Surrogate-model predictions for known or invented materials.

With ML-DFT (r2SCAN), we obtain for orthorhombic CaHfF6 (Cmme, #67) an elastic modulus c13 of 62 GPa.
Calculations on V3C (I-42m) with ML-DFT (r2SCAN) yield a vibrational free energy F_vib at T = 100 K of 62.9 meV/atom.